Formula & Method & Remark & Result \\
\hline
amorphous La₀.₅Si₀.₅O₁.₅N₀.₁₇ on top of SiGe & ML-r²SCAN with hybrid band edges & a learned potential made the glass; this method failed a lab check & conduction band offset (La₀.₅Si₀.₅O₁.₅N₀.₁₇ relative to SiGe) 2.66 eV \\
amorphous GaO₁.₀₉N₀.₂₇ on top of 4H-SiC & ML-r²SCAN with hybrid band edges & a learned potential made the glass; this method failed a lab check & conduction band offset (Ga₁O₁.₀₉N₀.₂₇ relative to 4H-SiC) -1.21 eV \\
amorphous BeₓSr₁₋ₓO (x = 0.6) on top of ML WSe₂ & ML-r²SCAN with hybrid band edges & a learned potential made the glass; this method failed a lab check & conduction band offset (Be₀.₆Sr₀.₄O₁ relative to WSe₂) 3.19 eV \\
amorphous Ti₀.₇P₀.₃O₁.₈₅ on top of ML MoTe₂ & ML-r²SCAN with hybrid band edges & a learned potential made the glass; this method failed a lab check & conduction band offset (Ti₀.₇P₀.₃O₁.₈₅ relative to MoTe₂) 0.15 eV \\
amorphous HfₓLa₁₋ₓO₂ (x = 0.9) on top of Ga₂AsP & ML-r²SCAN with hybrid band edges & a learned potential made the glass; this method failed a lab check & conduction band offset (Hf₀.₉La₀.₁O₂ relative to Ga₂AsP) 1.69 eV \\
amorphous Si₀.₇Er₀.₃O₁.₈₅ on top of 4H-SiC & ML-r²SCAN with hybrid band edges & a learned potential made the glass; this method failed a lab check; 4f levels left out & conduction band offset (Si₀.₇Er₀.₃O₁.₈₅ relative to 4H-SiC) 2.08 eV \\
amorphous P₂O₅ on top of Si & ML-r²SCAN with hybrid band edges & a learned potential made the glass; this method failed a lab check & conduction band offset (P₂O₅ relative to Si) 3.93 eV \\
amorphous Y₀.₆Si₀.₄O₁.₇ on top of Si & ML-r²SCAN with hybrid band edges & a learned potential made the glass; this method failed a lab check & conduction band offset (Y₀.₆Si₀.₄O₁.₇ relative to Si) 2.09 eV \\
amorphous Hf0.9B0.1O1.42N0.35 on 4H-SiC & ML-r²SCAN with hybrid band edges & a learned potential made the glass; this method failed a lab check & conduction band offset (Hf₀.₉B₀.₁O₁.₄₂N₀.₃₅ relative to 4H-SiC) 0.50 eV \\
amorphous Ca0.6Si0.4S1.02N0.25 on 4H-SiC & ML-r²SCAN with hybrid band edges & a learned potential made the glass; this method failed a lab check & conduction band offset (Ca₀.₆Si₀.₄S₁.₀₂N₀.₂₅ relative to 4H-SiC) 0.87 eV \\
amorphous Hf0.5Sn0.5O1.22N0.52 on 4H-SiC & ML-r²SCAN with hybrid band edges & a learned potential made the glass; this method failed a lab check & conduction band offset (Hf₀.₅Sn₀.₅O₁.₂₂N₀.₅₂ relative to 4H-SiC) -0.96 eV \\
amorphous In₀.₆Ti₀.₄O₀.₉₁Ge₀.₃₉ on top of GaAs & ML-r²SCAN with hybrid band edges & a learned potential made the glass; this method failed a lab check & conduction band offset (In₀.₆Ti₀.₄O₀.₉₁Ge₀.₃₉ relative to GaAs) 0.29 eV \\
amorphous Sn0.8B0.2O1.9 on GaN & ML-r²SCAN with hybrid band edges & a learned potential made the glass; this method failed a lab check & conduction band offset (Sn₀.₈B₀.₂O₁.₉ relative to GaN) -0.81 eV \\
amorphous Lu₀.₉La₀.₁O₁.₅ on top of Si₃Ge & ML-r²SCAN with hybrid band edges & a learned potential made the glass; this method failed a lab check & conduction band offset (Lu₀.₉La₀.₁O₁.₅ relative to Si₃Ge) 1.99 eV \\
amorphous NiO on 4H-SiC & ML-r²SCAN with hybrid band edges & a learned potential made the glass; this method failed a lab check & conduction band offset (NiO relative to 4H-SiC) 0.49 eV \\
amorphous GeS₂ on top of GaN & ML-r²SCAN with hybrid band edges & a learned potential made the glass; this method failed a lab check & conduction band offset (GeS₂ relative to GaN) 1.36 eV \\
amorphous AlGaO₃ on top of Ge & ML-r²SCAN with hybrid band edges & a learned potential made the glass; this method failed a lab check & conduction band offset (AlGaO₃ relative to Ge) 1.29 eV \\
amorphous TaYO₄ on top of ML WSe₂ & ML-r²SCAN with hybrid band edges & a learned potential made the glass; this method failed a lab check & conduction band offset (TaYO₄ relative to WSe₂) 1.41 eV \\
amorphous Y₀.₇Ti₀.₃O₁.₆₅ on top of ML MoS₂ & ML-r²SCAN with hybrid band edges & a learned potential made the glass; this method failed a lab check & conduction band offset (Y₀.₇Ti₀.₃O₁.₆₅ relative to MoS₂) 2.86 eV \\
amorphous Ga₀.₉Ca₀.₁O₁.₄₅ on top of Si₃Ge & ML-r²SCAN with hybrid band edges & a learned potential made the glass; this method failed a lab check & conduction band offset (Ga₀.₉Ca₀.₁O₁.₄₅ relative to Si₃Ge) -0.18 eV \\
amorphous Zr₀.₉Al₀.₁O₁.₁₉N₀.₅₁ on top of ML WSe₂ & ML-r²SCAN with hybrid band edges & a learned potential made the glass; this method failed a lab check & conduction band offset (Zr₀.₉Al₀.₁O₁.₁₉N₀.₅₁ relative to WSe₂) 0.85 eV \\
amorphous AlO₁.₂₉N₀.₁₄ on top of GaN & ML-r²SCAN with hybrid band edges & a learned potential made the glass; this method failed a lab check & conduction band offset (Al₁O₁.₂₉N₀.₁₄ relative to GaN) 2.37 eV \\
amorphous Hf₂In₂O₇ on top of InP & ML-r²SCAN with hybrid band edges & a learned potential made the glass; this method failed a lab check & conduction band offset (Hf₂In₂O₇ relative to InP) 0.79 eV \\
amorphous TaO₁.₈₂N₀.₄₅ on top of ML MoTe₂ & ML-r²SCAN with hybrid band edges & a learned potential made the glass; this method failed a lab check & conduction band offset (Ta₁O₁.₈₂N₀.₄₅ relative to MoTe₂) 0.27 eV \\